Machine-learned estimates follow: all values approximate what the named method would give, and none is a calculation or measurement. Some random noise has been added.

In the estimated r2SCAN description of an extra Nb atom between lattice sites at an interface site in the Cr3Si/Si(110) stack (remark: an idealized interface), the segregation energy (dopant energy at the best interface site minus that inside the semiconductor) is about -2.0 eV.
Property: bulk-to-interface transfer energy (dopant energy at the best interface site minus that in the semiconductor); system: an interface between WSi2 and Si(001) containing substitutional Bi (remark: an idealized interface); estimated r2SCAN value: -1.1 eV.
For reference, the estimated r2SCAN bulk-to-interface transfer energy (dopant energy at the best interface site minus that in the semiconductor) for the Bi-on-Si substitution at the Si(001) face beneath a layer of YSb (rock salt) (remark: an idealized interface) is about -2.24 eV.
When interstitial Nb at the junction of ScNiSi (relaxed from COD 1523283) and Si(111) (remark: an idealized interface) is treated with estimated r2SCAN, the interface segregation energy (lowest-energy interface site minus semiconductor bulk site) is -0.67 eV.
Our estimated r2SCAN estimate of the segregation energy (final minus initial energy as the dopant leaves the semiconductor interior for the best interface site) for the Sb-on-Si substitution at the interface of NiSi2 on SiGe(110) (remark: an idealized interface) is -0.3 eV.
Applied to interstitial vanadium at the interface of Ru on Si(110) (remark: an idealized interface), estimated r2SCAN gives the segregation energy (dopant energy at the best interface site minus that inside the semiconductor) as -2.02 eV.
The table lists the estimated r2SCAN interfacial segregation energy for substitutional B where V3Ge meets Si(111) (remark: an idealized interface) as -1.3 eV.
What does estimated r2SCAN give for the dopant segregation energy of Be substituting for Si at the interface between HfNi2Si2 (relaxed from COD 1539240) and Si(111) (remark: an idealized interface)? -1.1 eV.
Evaluating the interface segregation energy (referenced to the dopant inside the semiconductor, negative if the best interface site attracts it) for an interstitial Co atom in the interfacial region of Re/Ge(110) (remark: an idealized interface) with estimated r2SCAN gives about -2.54 eV.
In the estimated r2SCAN description of Al substituting for Si placed at the Au-on-Si(111) interface (remark: an idealized interface), the solute segregation energy (energy with the dopant at its preferred interface site less that with it in the semiconductor) is -1.99 eV.
Entry for one Co atom in an interstitial position at the interface of Os on Ge(111) (remark: an idealized interface): estimated r2SCAN energy of segregation (dopant at the optimal interface site minus dopant in the semiconductor) = about -2.02 eV.
For one Ga atom in place of a host Ge atom at the buried interface of La-covered Ge(001) (remark: an idealized interface), we find the estimated r2SCAN segregation energy (energy change on moving the dopant from inside the semiconductor to its most stable interface site) to be about -0.5 eV.
When Ga occupying one Si site at the buried interface of Pt3Si-covered SiGe(001) (remark: an idealized interface) is treated with estimated r2SCAN, the interfacial segregation energy is about -0.8 eV.
For the amorphous Ti0.8B0.2O1.63N0.18/SiGe(001) interface with Sn occupying one Si site (remark: an idealized interface; a learned potential made the glass), the estimated r2SCAN interfacial dopant segregation energy is -0.1 eV.
The estimated r2SCAN functional places the bulk-to-interface segregation energy for interstitial Mn at an interface site in the Pt2Si (ThH2 type)/Si(111) stack (remark: an idealized interface) at -2.2 eV.
